Calculated results with some random noise added

compound  case  functional  remark  result
m-ZrO2  Hf–Ti defect pair (Hf_{Zr}–Ti_{Zr})  approximate DFT-HSE06  -  (0/−) thermodynamic transition level above the valence band edge 4.03 eV
α-Al2O3  F–La defect pair (F_{O}–La_{Al})  approximate DFT-HSE06  some electrons of F_O–La_Al(-2) may be the host's own  (−/2−) thermodynamic transition level above the valence band edge 7.5 eV
monoclinic HfO2  Sr–W defect pair (Sr_{Hf}–W_{Hf})  approximate DFT-HSE06  -  (0/−) thermodynamic transition level above the valence band edge 2.78 eV